Estimates, from a fitted model

# ML-estimated band gap energy [eV]
BaCu2Ge0.41Sn0.59Te4 | 0.75
P<sub>2</sub>Te<sub>3</sub> | 1.03
Cu<sub>0.68</sub>Tl<sub>0.297</sub>Ag<sub>0.003</sub>InTe<sub>2</sub> | 0.89
Y<sub>5</sub>Ag<sub>9</sub>Te<sub>12</sub> | 0.94
BaNa<sub>2</sub>SiAl<sub>4</sub> | 0.77
Zn<sub>0.71</sub>Sb<sub>0.29</sub>O | 2.90
PbS<sub>0.9</sub>Se<sub>0.1</sub> | 0.45
TlKTe<sub>2</sub> | 0.84
Sr<sub>2</sub>EuNbO<sub>6</sub> | 3.46
Ta<sub>2</sub>MnTi<sub>2</sub>Br<sub>11</sub> | 1.37
PbTe<sub>0.45</sub>Se<sub>0.35</sub>O<sub>0.05</sub>S<sub>0.15</sub> | 0.37
Sm<sub>2</sub>Pb<sub>0.4</sub>Pt<sub>1.6</sub>O<sub>7</sub> | 1.88
Hg<sub>3</sub>Bi<sub>2</sub>(SeI<sub>4</sub>)<sub>2</sub> | 2.00
Ga<sub>2</sub>MgSe<sub>6</sub>Sn | 2.19
LiIn<sub>0.94</sub>Ga<sub>0.06</sub>S<sub>2</sub> | 3.48
PPbIO<sub>2</sub> (I4/mmm, no. 139) | 2.99
LiLuCs<sub>2</sub>Cl<sub>6</sub> | 7.79
ScV<sub>2</sub>BiO<sub>8</sub> | 2.50
In<sub>0.8</sub>Ga<sub>0.2</sub>As<sub>0.6</sub>N<sub>0.4</sub> | 0.49
MnS0.1Te0.9 | 1.69
HoCrS3 | 1.10
InCl3 | 5.10
CeP<sub>2</sub>H<sub>6</sub>O<sub>10</sub> | 4.29
H<sub>10</sub>PdC<sub>10</sub>I<sub>2</sub>O<sub>2</sub> (C2/m, no. 12) | 2.46